| formula | space group | case | functional | remark | result |
|---|---|---|---|---|---|
| amorphous Ga0.18Te0.69Se0.13 | - | - | ML-r2SCAN+rVV10 | a learned potential made the glass | mass density ρm 5.42 g/cm3 |
| orthorhombic Sr3NiO4 | Pmmn, no. 59 | - | ML-r2SCAN+U | - | E_f -2.54 eV per atom |
| tetragonal Li9Gd2Ga3Po6At12 | I-42d, no. 122 | - | ML-DFT-HSE06 | - | estimated electronic band gap 1.87 eV |
| amorphous Si0.74Ta0.26O2.13 | - | - | ML-DFT-r2SCAN | a learned potential made the glass | energy of formation per atom -2.93 eV per atom |
| tetragonal In5CdTe4 | I4/m, no. 87 | - | ML-DFT-r2SCAN | - | shear elastic modulus 16.3 GPa |
| orthorhombic GaTiTaO6 | Cmm2, no. 35 | - | ML-r2SCAN+U | - | E_f -2.93 eV per atom |
| (210)-oriented cubic BaSe surface | Fm-3m, no. 225 | from the bulk band edges | ML-r2SCAN+rVV10 | - | ionisation energy 4.63 eV |
| CuAl on AlN(000-1) | - | - | ML-DFT-r2SCAN | - | specific interface energy γi 1.89 J/m² |
| hexagonal YCrSi | P-62m, no. 189 | - | ML-DFT-PBEsol | - | shear elastic modulus 59 GPa |
| (110)-oriented orthorhombic AlI3Cl4 surface | Pmn21, no. 31 | from the bulk band edges | ML-DFT-HSE06 | - | ionisation energy 6.94 eV |
| P4/mmm MnAl(001) on Cc Cu2SiS3(010) | - | - | ML-r2SCAN+rVV10 with HSE06 band edges | this method failed a lab check | n-SBH 1.35 eV |
| Ga0.0625Al0.9375N–In0.1875Al0.375Ga0.4375N heterointerface on AlN(10−10) | - | - | ML-HSE06 + spin-orbit coupling | this method failed a lab check | conduction-band offset (In0.1875Al0.375Ga0.4375N minus Al0.9375Ga0.0625N) -1.31 eV |
| amorphous In0.55Hf0.24Sn0.12Zn0.09O1.64 | - | - | ML-r2SCAN+rVV10 | a learned potential made the glass | Young modulus 117 GPa |
| Ti2Si | P4/nmm | - | ML-DFT-r2SCAN | - | E_f -0.63 eV per atom |
| La2Y3Fe9Co6 | R3m | - | ML-DFT-r2SCAN | - | estimated electronic band gap 0.00 eV |
| VB2 on InAs(001) | - | - | ML-DFT-r2SCAN | - | specific interface energy γi 1.80 J/m² |
| cubic CoAl2O4(110) on a cubic CeO2(110) substrate | - | - | ML-r2SCAN+rVV10 with HSE06 band edges | - | valence-band offset (CoAl2O4 minus CeO2) 0.81 eV |
| largely disordered Al3Y/a-HfSiO4 interface | - | - | ML-DFT-r2SCAN | a learned potential made the glass; this method failed a lab check | gate electrode EWF 3.73 eV |
| (10-11)-oriented trigonal Sr2HgS3 surface | P-3m1, no. 164 | - | ML-DFT-r2SCAN | - | ionisation energy 4.86 eV |
| beta-Mg2Si | - | H in an interstitial position | ML-DFT-HSE06 | further charges may be stable | charge-state transition level (+/0) referenced to the VBM 0.48 eV |
| (010)-oriented orthorhombic BaSnAs2 surface | Pna21, no. 33 | - | ML-DFT-r2SCAN | - | ionisation energy 4.03 eV |
| PtGe on F-terminated diamond(001) | - | - | ML-DFT-r2SCAN | - | specific interface energy γi -2.99 J/m² |
| rhombohedral Ca2YSbO6 | R3, no. 146 | - | ML-DFT-HSE06 | - | ε_inf 3.48 |
| monoclinic LiBaVIrO6 | Cm, no. 8 | - | ML-DFT-HSE06 | - | estimated electronic band gap 1.40 eV |
| P42/ncm AuBr(001) on F-43m ZnTe(100) | - | - | ML-r2SCAN+rVV10 with HSE06 band edges | - | valence-band offset (AuBr minus ZnTe) -1.22 eV |
| (10-11)-oriented rhombohedral V9P4Se8 surface | R3m, no. 160 | - | ML-r2SCAN+rVV10 | - | WF 4.99 eV |
| Zr4InC2Te | P-6m2 | (10-12) surface | an ML model of the study of adsorption in HSE06+D4 (starting from r2SCAN's structures) | - | energy of adsorption of CO from the D4-corrected HSE06 hybrid functional -2.65 eV |
| monoclinic Zr2ScN2 | C2/m, no. 12 | - | ML-DFT-r2SCAN | - | electron-phonon resistivity at 300 K 37.3 μΩ·cm |
| monoclinic Li3CaCuTe3 | P21/m, no. 11 | - | ML-r2SCAN+rVV10 | - | electron effective mass 0.50 mₑ |
| amorphous Sb–Se (30 at.% Sb and 70 at.% Se) | - | - | ML-r2SCAN+D3 | a learned potential made the glass | estimated band gap excluding tail states 1.00 eV |
| amorphous Si70N30 oxynitride with 33% N | - | - | ML-DFT-r2SCAN | a learned potential made the glass | static relative permittivity 6.62 |
| rhombohedral Sc4PtPd2Ag | R-3m, no. 166 | - | ML-DFT-r2SCAN | - | E_f -0.86 eV per atom |